At the ML-HSE06 level, Al replacing Zn (Al_Zn) in BeTe2Zn (No. 26) (remark: further charges may be stable) shows a (+/0) CTL above the VBM of 2.1 eV.